Machine-learning estimates, not calculations

ML-predicted r2SCAN meta-GGA run on SiC (F-43m), vanadium migration by the interstitial mechanism, 3C, charge +1 finished: migration barrier = 2.86 eV